Approximate values from a learned model for known or invented materials (not simulated directly):

With ML-r²SCANh, we obtain for BeZn3SnO6 (I422) a static dielectric constant ε_0 of 10.4.
Calculations on C10H19NO (P21) with ML-r²SCAN yield a static dielectric constant ε_0 of 3.62.
Calculations on monoclinic YAu2S4O16 (#12) with ML-r²SCAN and HSE06 yield a static dielectric constant ε_0 of 6.9.
Calculations on orthorhombic Bi2Zn6Gd8O21 (#47) with ML-r²SCAN0 yield a static dielectric constant ε_0 of 20.6.
With ML-r²SCAN and HSE06, we obtain for orthorhombic AgKCsPO4 (#62) a static dielectric constant ε_0 of 7.3.
Calculations on rhombohedral PtRa4O6 (#167) with ML-r²SCAN0 yield a static dielectric constant ε_0 of 16.3.
Calculations on orthorhombic Na2Sb4Te6Se3 (#38) with ML-r²SCAN and r²SCAN+rVV10 yield a static dielectric constant ε_0 of 72.
Calculations on MgHgSnSe4 (I-4) with ML-r²SCAN and r²SCAN+rVV10 yield a static dielectric constant ε_0 of 11.5.
With ML-r²SCAN, we obtain for hexagonal MgCa2S3 (#173) a static dielectric constant ε_0 of 12.4.
With ML-r²SCAN, we obtain for monoclinic BiOF (bismuth oxyfluoride) (#14) a static dielectric constant ε_0 of 23.7.
With ML-r²SCAN and r²SCAN+rVV10, we obtain for InAsS (Pnma) a static dielectric constant ε_0 of 12.3.
With ML-r²SCAN+U and HSE06, we obtain for orthorhombic AgMnF4·H2O (#62) a static dielectric constant ε_0 of 7.0.
Calculations on monoclinic Fr4Si3IrO4F12 (#10) with ML-r²SCAN yield a static dielectric constant ε_0 of 6.13.
Calculations on rhombohedral Pd2Ga3AlMg2O12 (#146) with ML-r²SCAN+U and HSE06 yield a static dielectric constant ε_0 of 11.3.
Calculations on triclinic HgTeO3 (mercury(II) tellurite) (#2) with ML-r²SCANh yield a static dielectric constant ε_0 of 13.7.
With ML-r²SCAN+U and HSE06, we obtain for orthorhombic RhFeMgO4 (#74) a static dielectric constant ε_0 of 10.9.
Calculations on MgGaAlTe4 (I-4) with ML-r²SCAN and r²SCAN+rVV10 yield a static dielectric constant ε_0 of 9.6.
With ML-r²SCAN, we obtain for Tm2O2(CN2) (P-3m1) a static dielectric constant ε_0 of 10.6.
With ML-r²SCAN, we obtain for LaTe3SBr (R-3m) a static dielectric constant ε_0 of 23.2.
With ML-r²SCAN+U and HSE06, we obtain for orthorhombic SrVH2P2O6 (#36) a static dielectric constant ε_0 of 6.9.
Calculations on BeHfN2 (I-42d) with ML-r²SCAN yield a static dielectric constant ε_0 of 13.9.
With ML-r²SCAN, we obtain for trigonal ReLiKF6 (#163) a static dielectric constant ε_0 of 5.08.
Calculations on rhombohedral PbMgC2O6 (#148) with ML-r²SCANh yield a static dielectric constant ε_0 of 14.4.
With ML-r²SCAN0, we obtain for rhombohedral Ca3(BO3)2 (calcium orthoborate) (#167) a static dielectric constant ε_0 of 9.6.